Machine-learning estimates, not calculations

Si, Ta_Si + V_Si complex carrying total charge +1, diamond-cubic; surrogate r2SCAN; activation energy for migration: 1.96 eV
α-quartz SiO2, S_O-Sc_Si pair; estimated HSE06; energy lowering upon pairing, S_O(0) + Sc_Si(-1) → S_O–Sc_Si(-1): 0.35 eV
o-HfO2 (space group Pca21), nearest-neighbour configuration of substitutional Al on the Hf site and one Cu atom in place of a host Hf atom; ML-HSE06; binding energy (positive if they attract) (Al_Hf(-1) + Cu_Hf(-2) → Al_Hf–Cu_Hf(-3)): 0.21 eV
α-Al2O3, nearest-neighbor pair of Fe substituting for Al and Ag substituting for Al; ML-estimated HSE06; energy released by the reaction Ag_Al(0) + Fe_Al(+2) → Ag_Al–Fe_Al(+2): 0.45 eV
Ge (space group Fd-3m), Ru interstitial in charge state 0, diamond-cubic; ML-r2SCAN; migration energy: 0.71 eV
monoclinic ZrO2, W on Zr's site next to interstitial F; ML-HSE06; neutral complex dissociation energy: 2.6 eV
zinc-blende ZnTe, Br_int in charge state -1; ML-estimated r2SCAN; migration barrier: 1 eV
SiC, Ti_int, q = +4, 4H; surrogate r2SCAN; hopping barrier for long-range diffusion: 2.59 eV
bulk 2H-MoS2, complex of Zn in place of one Mo atom and a N atom at an interstitial site; ML-predicted HSE06; pair binding energy for a Fermi level at the conduction band's bottom: 0.35 eV
2H-AlN, N occupying one Al site paired with Hf substituting for Al at nearest-neighbour distance; ML-predicted HSE06; binding energy of the +2 complex: 0.1 eV
ZnSe (space group F-43m), mobile interstitial As in charge state -1, zinc-blende; ML-estimated r2SCAN; migration barrier: 0.71 eV
wurtzite GaN (space group P63mc), first-neighbour pair formed by substitutional La on the Ga site and a single Cl atom replacing N; surrogate HSE06; fixed-charge binding energy for Cl_N(+2) + La_Ga(0) → Cl_N–La_Ga(+2): 0.24 eV